{"formula": "Au1 K1 S5", "sg": "Ibam, orthorhombic", "xc": "ML-r2SCAN shifted to the HSE06 gap", "long-wavelength Δn": 0.32}